Rough figures, taken from calculations and perturbed at random

Q: What does approximate HSE06 give for La substituting for Zr next to Sc substituting for Zr (La_Zr–Sc_Zr) in monoclinic ZrO2 [P21/c] (remark: the host may rearrange around La_Zr–Sc_Zr(+1); a lower state of La_Zr–Sc_Zr(+1) may be missing; the host may rearrange around La_Zr–Sc_Zr(0))?
A: The charge-state transition level (+1/0) referenced to the VBM is 0.44 eV.